A fitted model's guesses for possibly hypothetical materials (not calculations).

Formula & Theory & Remark & W_sep [J/m²] \\
\hline
MgMoN2(0001) covered by YZn(110), lattice match 3 & ML-r2SCAN+rVV10 & this method failed a lab check & 2.2 \\
NdS(100) covered by tetragonal HfO2(100) & ML-r2SCAN+rVV10 & this method failed a lab check & 1.5 \\
Cu2WS4(001) covered by RbPrSe2(0001) & ML-r2SCAN+rVV10 & this method failed a lab check & 0.2 \\
SiTe2(10-10) covered by LiGa(100) & ML-r2SCAN+rVV10 & this method failed a lab check & 1.3 \\
AlGaAs2(100) [zincblende (110)] covered by c-BN(110) & ML-r2SCAN+rVV10 & this method failed a lab check & 0.4 \\
Rh2P(100) covered by SrTe(100) & ML-r2SCAN+rVV10 & this method failed a lab check & 1.9 \\
ZrSe3(001) covered by Ga7Te10(01-12) & ML-r2SCAN+rVV10 & this method failed a lab check & 0.3 \\
In4Sn3O12(100) covered by tetragonal MoO2(101), lattice match 2 & ML-r2SCAN+rVV10 & this method failed a lab check & 1.9 \\
PbSe(100) covered by LaSF(001) & ML-r2SCAN+rVV10 & this method failed a lab check & 0.6 \\
BaGeO3(001) covered by MoC(10-10) & ML-r2SCAN+rVV10 & this method failed a lab check & 0.8 \\
Ca3SnO(110) covered by TiN(100) & ML-r2SCAN+rVV10 & this method failed a lab check & 0.7 \\
Zn2SnO4(001) [spinel (100)] covered by Ta2C(01-11) & ML-r2SCAN+rVV10 & this method failed a lab check & 2.7 \\
P-3m1 La2O3(0001) on C2/c BiO2(100) & ML-r2SCAN+rVV10 & this method failed a lab check & 0.7 \\
Pmmn Cu3Sn(021) on P63mc BeO(0001)B, fit 2 & ML-r2SCAN+rVV10 & this method failed a lab check & 0.8 \\
monoclinic Al2O3(100) covered by In(101) & ML-r2SCAN+rVV10 & this method failed a lab check & 0.4 \\
Fd-3m Ti2C(110) on I-43m Ca4Al6O13(100) & ML-r2SCAN+rVV10 & this method failed a lab check & 2.2 \\
Fm-3m CoO(100) on P-62m CaP(10-10) & ML-r2SCAN+rVV10 & this method failed a lab check & 1.4 \\
SiC(110) [F-43m] covered by AlGaAs2(100) [zincblende (110)], lattice match 4 & ML-r2SCAN+rVV10 & this method failed a lab check & 2.1 \\
bcc W(111) covered by BaWO4(001), lattice match 3 & ML-r2SCAN+rVV10 & this method failed a lab check & 1.7 \\
P42/mnm MgF2(100) on I41/amd TbVO4(110) & ML-r2SCAN+rVV10 & this method failed a lab check & 1.5 \\
AlInAs2(112) [zincblende (110)] covered by KErTe2(10-14) & ML-r2SCAN+rVV10 & this method failed a lab check & 0.5 \\
Te(10-10) covered by hexagonal CdSe(10-10) & ML-r2SCAN+rVV10 & this method failed a lab check & 0.3 \\
MgO(100) covered by HfGeTe4(010), lattice match 2 & ML-r2SCAN+rVV10 & this method failed a lab check & 0.3 \\
Si(100) covered by AlTaO4(010) & ML-r2SCAN+rVV10 & this method failed a lab check & 1.1 \\